Predictions of a model fitted to DFT.

We ran ML-r²SCAN on Ba2Pd6SnSb (R-3m) and found that its interband ε2 (1.5 eV) is 15.6. When R-3 BaSnF6(11-20) on P213 RuSi(110) is calculated with ML-r²SCAN+rVV10, the interface dipole is -0.50 eV.